1. NiScIO6 [P-31c]: ML-r2SCAN predicted band gap 2.4 eV
2. VNiCoGe [F-43m]: ML-r2SCAN predicted band gap 0.0 eV
3. Na3Te8Pt9Se4 [P63mc]: ML-r2SCAN predicted band gap 0.0 eV
4. Zn2CoRh2 [R-3m]: ML-r2SCAN predicted band gap 0.0 eV
5. Zn7W18O36 [Pm]: ML-r2SCAN predicted band gap 0.7 eV
6. V9In2Cu6As3Se15 [P21/c]: ML-PBEsol predicted band gap 0.0 eV
7. Sr2C [P-3m1]: ML-r2SCAN predicted band gap 0.0 eV
8. ZrPt6Zn5 [Cmmm]: ML-r2SCAN predicted band gap 0.0 eV
9. Ba3In3Ni6O14 [Fmm2]: ML-r2SCAN predicted band gap 0.0 eV
10. K2Y2Hf4Ti2N9 [R3m]: ML-r2SCAN predicted band gap 0.0 eV
11. PdV4O12 [Pbcn]: ML-r2SCAN predicted band gap 1.2 eV
12. CaAu2Bi2 [P21/m]: ML-r2SCAN+rVV10 predicted band gap 0.0 eV